Values estimated by a neural network for known or invented materials (not calculations)

At the ML-r2SCAN meta-GGA level, ZnRh5P2 (space group Immm, #71) shows an interconnect figure of merit ρλ of 15.5 ×10⁻¹⁶ Ω m².
According to ML-r2SCAN meta-GGA, Fe3Pd (space group Pm-3m) has an interconnect figure of merit ρλ of 8.4 ×10⁻¹⁶ Ω m².